Approximate values: calculated results with some random noise added.

Checked the approximate HSE06 + spin-orbit coupling electron SBH shift for selenium substituted for silicon at site 3 (next to 3 Ti and 3 Si) in atomic layer 1 of wide sample 4 of an amorphous Ti₀.₅₀Si₀.₅₀ contact on silicon and got -0.17 eV.
With approximate HSE06 + spin-orbit coupling, the electron SBH shift for phosphorus substituted for silicon at site 2 (next to 1 Ti and 4 Si) in atomic layer 1 of wide sample 9 of an amorphous Ti₀.₅₀Si₀.₅₀ contact on silicon is about -0.12 eV.
The approximate r2SCAN (Ansatz, unrelaxed) prediction for the electron SBH shift of gallium replacing silicon at site 2 (surrounded by 2 Ge and 2 Si) in atomic layer 3 of sample 12 of an amorphous Ti₀.₅₀(Si,Ge)0.50 contact on Si₀.₅Ge₀.₅ is about 0.54 eV.
Based on approximate HSE06 + spin-orbit coupling, the electron SBH shift for antimony incorporated on the silicon site surrounded by 2 Ti, 2 Ge and 2 Si (plane 1, site 2) in sample 4 of Si₀.₅Ge₀.₅ contacted with amorphous Ti₀.₃₃(Si,Ge)0.67 is estimated at 0.02 eV.
The approximate r2SCAN (VASP, relaxed) data give the electron SBH shift for the arsenic impurity occupying silicon site 1 in plane 4, surrounded by 4 Si, at an amorphous Mo₀.₃₃Si₀.₆₇ contact on silicon (sample 1) as about -0.7 eV.
Applied to B_Si at the a-Ti₀.₅₀Si₀.₅₀/Si contact (sample 10, plane 1, site 1, neighbours: 1 Ti, 4 Si), approximate r2SCAN (Ansatz, unrelaxed, k points: 4) gives the electron SBH shift as 0.22 eV.
Approximate r2SCAN (VASP, relaxed, k points: 4) predicts the electron SBH shift for interstitial Se in the amorphous film of an a-Ti₀.₅₀Si₀.₅₀/Si contact (site 2, 2 Ti and 6 Si neighbors, sample 1) to be about 0.04 eV.
Q: What is the approximate r2SCAN (VASP, relaxed, k points: 4) electron SBH shift for the In impurity occupying Si site 1 in layer 3 of an amorphous Ti₀.₅₀(Si,Ge)0.50 contact to Si₀.₅Ge₀.₅ (2 Ge and 2 Si neighbors, wide sample 1)? A: about 0.22 eV.
The value we adopt for the approximate r2SCAN (VASP, relaxed) electron SBH shift of a-Ti₀.₅₀Si₀.₅₀/Si contact sample #3 with Si-site Ga in the film (site #1, neighbors 4 × Ti, 3 × Si) is about 0.07 eV.
Applied to the indium impurity occupying silicon site 1 in plane 4, surrounded by 4 Si, at an amorphous Ti₀.₅₀Si₀.₅₀ contact on silicon (sample 11), approximate r2SCAN (VASP, relaxed) gives the electron SBH shift as about 0.47 eV.
[approximate r2SCAN (VASP, unrelaxed, k points: 4)] The electron SBH shift for P_Ge in the amorphous layer of the a-Ti₀.₅₀(Si,Ge)0.50/Si₀.₅Ge₀.₅ contact (sample 11, site 3, neighbors: 1 Ti + 3 Ge) is about -0.03 eV.
With the approximate HSE06 + spin-orbit coupling functional, the electron SBH shift for the S impurity with 1 titanium and 5 silicon neighbours in a cavity of the amorphous Ti₀.₅₀Si₀.₅₀ overlayer contacting the Si substrate (site 1 of wide sample 4) works out to 0.05 eV.
In approximate r2SCAN (VASP, unrelaxed), the electron SBH shift associated with the arsenic impurity occupying germanium site 1 in plane 3, surrounded by 4 Ge, at an amorphous Ti₀.₅₀Ge₀.₅₀ contact on germanium (sample 2) is -0.43 eV.
The approximate HSE06 (VASP, unrelaxed) prediction for the electron SBH shift of selenium incorporated in the film on the Si site surrounded by 7 Ti and 2 Si atoms (site 6) in wide sample 3 of silicon contacted with amorphous Ti₀.₅₀Si₀.₅₀ is about -0.08 eV.
Approximate r2SCAN (VASP, relaxed) predicts the electron SBH shift for Ga_Si at the a-Ti₀.₅₀Si₀.₅₀/Si contact (sample 3, plane 1, site 4, neighbours: 4 Ti, 4 Si) to be about 0.20 eV.
What does approximate HSE06 (Ansatz, unrelaxed, k points: 2) give for the electron SBH shift of P for Ge in the film (site 3, with 4 Ti and 2 Si as neighbours) at a contact of amorphous Ti0.33(Si,Ge)0.67 on Si0.5Ge0.5, sample 3? about -0.1 eV.
For a system consisting of selenium incorporated on the silicon site surrounded by 1 Ti, 3 Ge and 1 Si (plane 1, site 1) in sample 21 of Si₀.₅Ge₀.₅ contacted with amorphous Ti₀.₅₀(Si,Ge)0.50, the approximate r2SCAN (VASP, relaxed) electron SBH shift is -0.4 eV.
